Estimates for ideal, clean interfaces

P-3m1 Ti2O(0001) on top of Pmn21 AgCu2PS4(110) / ML-r2SCAN+rVV10 (remark: this method failed a lab check: work of separation) / work of separation W_sep: 3.22 J/m^2